# A fitted model's guesses

interface of MgSe with Ge, pseudomorphic on GaAs(001) by ML-HSE06 + SOC (remark: this method failed a lab check) → valence band offset ΔEv (positive if lower in the second layer) -2.16 eV
In0.3125Al0.3125Ga0.375N/ZnO on ZnO(10−10) by ML-HSE06 + SOC (remark: this method failed a lab check) → valence band offset ΔEv (positive if lower in the second layer) -0.03 eV
interface of ZnxCd1−xSe (x = 0.375) with In0.375Ga0.625As0.3125Sb0.6875, pseudomorphic on InAs(110) by ML-HSE06 + SOC (remark: this method failed a lab check) → valence band offset ΔEv (positive if lower in the second layer) -1.34 eV
InAs0.4375P0.5625/In0.0625Ga0.9375P on GaAs(001) by ML-HSE06 + SOC (remark: this method failed a lab check) → valence band offset ΔEv (positive if lower in the second layer) 0.33 eV
interface of Si with Si1−xGex (x = 0.65625), pseudomorphic on Si0.25Ge0.75(001) by ML-HSE06 + SOC (remark: this method failed a lab check) → valence band offset ΔEv (positive if lower in the second layer) -0.33 eV
interface of Si0.8125Ge0.125Sn0.0625 with Si1−xGex (x = 0.71875), pseudomorphic on Si0.65625Ge0.34375(001) by ML-HSE06 + SOC (remark: this method failed a lab check) → valence band offset ΔEv (positive if lower in the second layer) -0.37 eV
GaAs0.5625P0.4375/In0.125Al0.25Ga0.625As on AlAs0.4375P0.5625(001) by ML-HSE06 + SOC (remark: this method failed a lab check) → valence band offset ΔEv (positive if lower in the second layer) -0.20 eV
In0.4375Al0.5625As/In0.4375Al0.375Ga0.1875As on InP(001) by ML-HSE06 + SOC (remark: this method failed a lab check) → valence band offset ΔEv (positive if lower in the second layer) -0.11 eV
interface of AlAs with InxGa1−xSb (x = 0.1875), pseudomorphic on In0.375Ga0.625Sb(110) by ML-HSE06 + SOC (remark: this method failed a lab check) → valence band offset ΔEv (positive if lower in the second layer) -0.76 eV
interface of ZnO with Mg0.375Cd0.125Zn0.5O, pseudomorphic on GaN(0001) by ML-HSE06 + SOC (remark: this method failed a lab check) → valence band offset ΔEv (positive if lower in the second layer) 0.32 eV
Si0.875Ge0.03125Sn0.09375/Ge on Ge(110) by ML-HSE06 + SOC (remark: this method failed a lab check) → valence band offset ΔEv (positive if lower in the second layer) -0.42 eV
interface of In0.25Al0.75As0.625P0.375 with In0.5Al0.125Ga0.375P, pseudomorphic on GaAs(001) by ML-HSE06 + SOC (remark: this method failed a lab check) → valence band offset ΔEv (positive if lower in the second layer) 0.03 eV
interface of In0.4375Ga0.5625P0.1875Sb0.8125 with AlSb, pseudomorphic on InAs0.625Sb0.375(001) by ML-HSE06 + SOC (remark: this method failed a lab check) → valence band offset ΔEv (positive if lower in the second layer) 0.36 eV
GaSb/Al0.75Ga0.25As0.5625Sb0.4375 on InP(001) by ML-HSE06 + SOC (remark: this method failed a lab check) → valence band offset ΔEv (positive if lower in the second layer) 0.86 eV
interface of InAs1−xPx (x = 0.9375) with InxAl1−xAs (x = 0.875), pseudomorphic on GaAs0.125Sb0.875(001) by ML-HSE06 + SOC (remark: this method failed a lab check) → valence band offset ΔEv (positive if lower in the second layer) -0.21 eV
interface of InxGa1−xAs (x = 0.875) with AlAs, pseudomorphic on GaSb(001) by ML-HSE06 + SOC (remark: this method failed a lab check) → valence band offset ΔEv (positive if lower in the second layer) 0.22 eV
interface of InxGa1−xAs (x = 0.25) with In0.1875Al0.8125As0.625Sb0.375, pseudomorphic on InAs0.8125Sb0.1875(001) by ML-HSE06 + SOC (remark: this method failed a lab check) → valence band offset ΔEv (positive if lower in the second layer) 0.23 eV
Zn0.3125Mg0.6875S0.625Se0.375/Hg0.375Zn0.625S on In0.5Ga0.5P(001) by ML-HSE06 + SOC (remark: this method failed a lab check) → valence band offset ΔEv (positive if lower in the second layer) -0.52 eV
CdS0.3125Se0.6875/In0.5625Ga0.4375P on AlAs(001) by ML-HSE06 + SOC (remark: this method failed a lab check) → valence band offset ΔEv (positive if lower in the second layer) -0.30 eV
interface of In0.625Al0.375As0.75P0.25 with InP, pseudomorphic on In0.75Al0.25As(001) by ML-HSE06 + SOC (remark: this method failed a lab check) → valence band offset ΔEv (positive if lower in the second layer) 0.15 eV
interface of AlxGa1−xAs (x = 0.3125) with AlxGa1−xAs (x = 0.1875), pseudomorphic on GaAs0.875Sb0.125(001) by ML-HSE06 + SOC (remark: this method failed a lab check) → valence band offset ΔEv (positive if lower in the second layer) -0.07 eV
CdS/In0.4375Al0.1875Ga0.375As0.875P0.125 on In0.25Ga0.75As(001) by ML-HSE06 + SOC (remark: this method failed a lab check) → valence band offset ΔEv (positive if lower in the second layer) -1.28 eV
interface of InxGa1−xAs (x = 0.5625) with In0.1875Al0.8125As0.5Sb0.5, pseudomorphic on In0.375Al0.625As(001) by ML-HSE06 + SOC (remark: this method failed a lab check) → valence band offset ΔEv (positive if lower in the second layer) -0.13 eV
ZnSe/Hg0.5625Zn0.4375S0.8125Te0.1875 on Zn0.8125Mg0.1875Se(110) by ML-HSE06 + SOC (remark: this method failed a lab check) → valence band offset ΔEv (positive if lower in the second layer) -0.29 eV